Estimates for ideal, clean interfaces

Compound; Method; Remark; Result
rhombohedral NiS(112̄0) on a cubic PbS(100) substrate; ML-estimated r²SCAN+rVV10; this method failed a lab check: work of separation; ideal work of separation (W_sep) 0.5 J/m2
rhombohedral IrF₃(101̄1) on a cubic RbBr(100) substrate; ML-estimated r²SCAN+rVV10; -; ideal work of separation (W_sep) 0.6 J/m2
orthorhombic BaCu₂Se₂(001) on a SiO₂(101) (P4₁2₁2) substrate; ML-estimated r²SCAN+rVV10; -; ideal work of separation (W_sep) 1.9 J/m2
R-3m AgScO2(0001) on P63/mmc MgMoN2(0001); ML-estimated r²SCAN+rVV10; -; ideal work of separation (W_sep) 3 J/m2
Mo(110)/baddeleyite-type HfO₂(001); ML-estimated r²SCAN+rVV10; this method failed a lab check: a work of adhesion's change between two substrates; separation work 2.1 J/m2
P63/mmc Os(0001) on P-6m2 LiPd(0001); ML-estimated r²SCAN+rVV10; -; ideal work of separation (W_sep) 4.1 J/m2
P63/mmc Ta2GaC(0001) on Fm-3m Co2FeGa(111); ML-estimated r²SCAN+rVV10; -; ideal work of separation (W_sep) 5.5 J/m2
Fm-3m Ag(110) on Fm-3m NdSe(100); ML-estimated r²SCAN+rVV10; -; ideal work of separation (W_sep) 1.4 J/m2